# Neural-network predictions for materials that may not exist (not first-principles results)

ML-r²SCAN with HSE06 band edges gives a Cl-for-O substitution (ClO) in ScCuO2 (P63/mmc, hexagonal) (in the growth that favours it most) (remark: further charges may be stable) a defect formation energy at mid-gap of 2.86 eV.
an ML model of the study of a defect (r²SCAN+rVV10, against HSE06's band edges) predicts that N on Te's site in Ag2Ga2Te3S (C2) (remark: further charges may be stable) has a defect formation enthalpy at mid-gap EF under the growth conditions most favourable to the defect of 2.48 eV.
ML-r²SCAN+rVV10 with HSE06 band edges predicts that a Hf antisite on the Cd site (HfCd) in HfCdBaTe4 (Ama2, orthorhombic) (in the growth that favours it most) (remark: further charges may be stable) has a defect formation energy at mid-gap of 1.40 eV.
ML-r²SCAN+rVV10 with HSE06 band edges predicts that a Br-for-S substitution (BrS) in NbCuRaS4 (I-4, tetragonal) (in the growth that favours it most) (remark: further charges may be stable) has a defect formation energy at mid-gap of 1.24 eV.
ML-r²SCAN with HSE06 band edges gives a Si-for-N substitution (SiN) in Mg3LaN3 (P-6m2, hexagonal) (in the growth that favours it most) (remark: further charges may be stable) a defect formation energy at mid-gap of 3.92 eV.
ML-r²SCAN+rVV10 with HSE06 band edges predicts that O on N's site in Ba3Sr3Sb2N2 (P63/mmc) (in the growth that favours it most) (remark: further charges may be stable) has a defect formation energy at mid-gap of -0.20 eV.
ML-r²SCAN with HSE06 band edges gives H at an interstitial site (H(i)) in ZnSiAs2 (I-42d, tetragonal) (in the growth that favours it most) (remark: further charges may be stable) a defect formation energy at mid-gap of 1.86 eV.
ML-r²SCAN with HSE06 band edges predicts that the S vacancy (VS) in GaZn2AgS4 (I-42m, tetragonal) (in the growth that favours it most) (remark: further charges may be stable) has a defect formation energy at mid-gap of 2.20 eV.
ML-r²SCAN with HSE06 band edges predicts that a Li-for-Sc substitution (LiSc) in AlScCO (P63mc, hexagonal) (in the growth that favours it most) (remark: further charges may be stable) has a defect formation energy at mid-gap of 2.19 eV.
an ML model of the study of a defect (r²SCAN+rVV10, against HSE06's band edges) gives Br at an interstitial site (Br(i)) in Cs2GeSe3 (P21/c, monoclinic) (remark: further charges may be stable) a defect formation enthalpy at mid-gap EF under the growth conditions most favourable to the defect of 1.13 eV.
ML-r²SCAN with HSE06 band edges predicts that Sm on U's site in Tl2UTe2O8 (P-1) (in the growth that favours it most) (remark: further charges may be stable) has a defect formation energy at mid-gap of 2.18 eV.
an ML model of the study of a defect (r²SCAN+rVV10, against HSE06's band edges) gives a vanadium-for-Ga substitution in ordered Ga0.25Al0.75Sb (P-43m, cubic) (remark: further charges may be stable) a defect formation enthalpy at mid-gap EF under the growth conditions most favourable to the defect of 1.41 eV.
ML-r²SCAN with HSE06 band edges gives Al on Si's site in CdSi2 (P43212) (in the growth that favours it most) (remark: further charges may be stable) a defect formation energy at mid-gap of 0.61 eV.
ML-r²SCAN with HSE06 band edges gives the B vacancy (VB) in NbNaB2O6 (Cmc21, orthorhombic) (in the growth that favours it most) (remark: further charges may be stable) a defect formation energy at mid-gap of 3.93 eV.
ML-r²SCAN with HSE06 band edges predicts that a Bi antisite on the Se site (BiSe) in BiCs5Se4O16 (C2/c, monoclinic) (in the growth that favours it most) (remark: further charges may be stable) has a defect formation energy at mid-gap of 2.36 eV.
ML-r²SCAN with HSE06 band edges predicts that a Sn-for-Zn substitution (SnZn) in Hg3Zn12BeSe16 (I-42m, tetragonal) (in the growth that favours it most) (remark: further charges may be stable) has a defect formation energy at mid-gap of 1.00 eV.
ML-r²SCAN with HSE06 band edges predicts that H at an interstitial site (H(i)) in ZnGeAs2 (I-42d, tetragonal) (in the growth that favours it most) (remark: further charges may be stable) has a defect formation energy at mid-gap of 1.79 eV.
an ML model of the study of a defect (r²SCAN+rVV10, against HSE06's band edges) gives Cu at an interstitial site (Cu(i)) in anti-K2NiF4-type Bi2Ca4O (remark: further charges may be stable) a defect formation enthalpy at mid-gap EF under the growth conditions most favourable to the defect of 1.24 eV.
ML-r²SCAN+rVV10 with HSE06 band edges gives V on Mg's site in Mg2SnAs2 (P-3m1) (in the growth that favours it most) (remark: further charges may be stable) a defect formation energy at mid-gap of 0.77 eV.
an ML model of the study of a defect (r²SCAN, against HSE06's band edges, with one trapped carrier's self-interaction removed) gives interstitial O in Ag2ZnIn2S5 (Cm) (remark: further charges may be stable) a defect formation enthalpy at mid-gap EF under the growth conditions most favourable to the defect of 1.59 eV.
ML-r²SCAN with HSE06 band edges predicts that H at an interstitial site (H(i)) in PtSiSb (Pbca, orthorhombic) (in the growth that favours it most) (remark: further charges may be stable) has a defect formation energy at mid-gap of 1.67 eV.
an ML model of the study of a defect (r²SCAN, against HSE06's band edges) predicts that interstitial H in CuHgBe2AlTe5 (C222) (remark: further charges may be stable) has a defect formation enthalpy at mid-gap EF under the growth conditions most favourable to the defect of 1.49 eV.
ML-r²SCAN+rVV10 with HSE06 band edges predicts that the Cd vacancy (VCd) in CdAg2GeSSe3 (Cm, monoclinic) (in the growth that favours it most) (remark: further charges may be stable) has a defect formation energy at mid-gap of 1.07 eV.
ML-r²SCAN with HSE06 band edges predicts that a Na-for-Sr substitution (NaSr) in SnSr2 (Pnma, orthorhombic) (in the growth that favours it most) (remark: further charges may be stable) has a defect formation energy at mid-gap of 0.19 eV.